ML-r2SCAN+rVV10 gives Rh(001) on IrSi(011) (MnP structure) (remark: this method failed a lab check) a work of separation of 4.45 J/m². ML-r2SCAN gives Ga₃HgLa₃MoO₁₃ (No. 11) an estimated band gap of 2.27 eV. ML-r2SCAN+rVV10 with HSE06 band edges predicts that the MgPd (111) (Pm-3m)/IrSb₃ (110) (Im-3) interface (remark: this method failed a lab check) has an electron barrier of 0.77 eV. ML-r2SCAN+rVV10 gives B₆F₈O₁₆ (No. 14) an electron effective mass of 18.3 m_e. ML-HSE06 + SOC gives the In₀.₁₈₇₅Al₀.₈₁₂₅As₀.₇₅P₀.₂₅–Hg₀.₀₆₂₅Zn₀.₉₃₇₅Se₀.₉₃₇₅Te₀.₀₆₂₅ heterointerface on a (110) In₀.₉₃₇₅Ga₀.₀₆₂₅P substrate (remark: this method failed a lab check) a hole barrier from the first layer into the second of 0.34 eV. ML-r2SCAN+U predicts that Br₈Na₂Ti₃ (No. 12) (remark: without LO-TO splitting) has a highest zone-center phonon of 241 cm-1. ML-r2SCAN predicts that Ga₂La₃Tl₃Zn (No. 189) has a plasma frequency of 2.04 eV. an ML model of a dielectric-dependent hybrid + SOC gives the LaInO₃–LaY₀.₅Al₀.₅O₃ heterointerface on a (001) LaYO₃ substrate (remark: this method failed a lab check) a hole barrier from the first layer into the second of 0.11 eV. ML-r2SCAN+rVV10 with HSE06 band edges gives monolayer ZrS₂ on a Tl (10-10) electrode (remark: this method failed a lab check) an electron barrier of 0.28 eV. ML-r2SCAN+rVV10 gives NaCl (100) (Fm-3m) grown on SiO₂ (001) (I-42d) (remark: this method failed a lab check) a work of separation of 0.95 J/m². ML-HSE06 + SOC gives the CdS–InP₀.₃₁₂₅As₀.₆₈₇₅ heterointerface on a (001) InP substrate (remark: this method failed a lab check) an electron barrier from the first layer into the second of -0.12 eV. ML-PBEsol predicts that In₄N₉W₆ (No. 160) has a bulk modulus of 204 GPa. ML-r2SCAN gives C₄Ge₂La₆Ti₄Zn₂₃ (No. 42) a plasma frequency of 2.13 eV. ML-r2SCAN gives LaPt₃Rh₂SbY (No. 139) a formation energy of -0.91 eV/atom. ML-r2SCAN gives Ba₂La₅Sr₅Ti₆Zn₆ (No. 25) a plasma frequency of 1.46 eV. ML-r2SCAN predicts that the (111) surface of Hf3C2 (Fddd) has a work function of 3.50 eV. ML-HSE06 on a learned potential's paths predicts that Al migration by the vacancy mechanism in GaAl7N8 (Cm) (charge: 3, path: the easiest) has a migration barrier of 2.13 eV. ML-r2SCAN predicts that the (105) surface of NaPtGa2Al4 (P4/mmm) has a surface energy of 0.98 J/m2. an ML model of the study of a defect (r2SCAN, against HSE06's band edges) gives an oxygen monovacancy in CaO₄Tl₂ (No. 62) (remark: further charges may be stable) a defect's formation energy in mid-gap, under the growth that favours it of -0.52 eV. ML-HSE06 gives Br₂Cl₄K₁₂O₃ (No. 139) an electronic permittivity of 2.36. ML-r2SCAN+U predicts that F₂₈InMn₄Si₃Zr₄ (No. 11) has a formation energy of -3.38 eV/atom. ML-r2SCAN+rVV10 with HSE06 band edges gives the Mo (110) (Im-3m)/ZrGeO₄ (101) (I4₁/amd) interface, coincidence cell 2 (remark: this method failed a lab check) an electron barrier of 1.58 eV. ML-r2SCAN+rVV10 with HSE06 band edges gives monolayer Bi₂Te₃ on a ZrC (100) electrode (remark: this method failed a lab check) an electron barrier of -0.75 eV. ML-r2SCAN predicts that Li₂O₅Zn₄ (No. 164) has an electronic permittivity of 4.06. ML-r2SCAN predicts that La2Ag2Ga3 (C2/m) has a formation energy of -0.47 eV/atom. ML-r2SCAN predicts that amorphous Si₂₀.₄Y₁₈.₈O₄₄.₄N₁₆.₄ (remark: a learned potential made the glass) has an estimated gap with tail states of 3.60 eV. ML-r2SCAN+rVV10 predicts that amorphous Si-La-O (cation ratio Si:La = 69:31) (remark: a learned potential made the glass) has a density of 3.76 g/cm³. ML-r2SCAN+U predicts that IrO₂Se₂Ti (No. 7) has a bulk modulus of 87 GPa. ML-r2SCAN with HSE06 band edges predicts that HfZn2 on GaAs(001) (remark: this method failed a lab check) has an electron barrier of 0.52 eV. ML-r2SCAN+rVV10 gives amorphous germanium-antimony-tellurium-selenium (17 at.% Ge, 21 at.% Sb, 40 at.% Te and 22 at.% Se) (remark: a learned potential made the glass) a formation energy of -0.04 eV/atom. ML-r2SCAN+D3 gives amorphous arsenic-tellurium-selenium (17 at.% As, 75 at.% Te and 8 at.% Se) (remark: a learned potential made the glass) a formation energy of 0.11 eV/atom. ML-r2SCAN+rVV10 predicts that Pt (111) bonded to Pd₂Si (10−11) (remark: this method failed a lab check) has a work of separation of 3.33 J/m².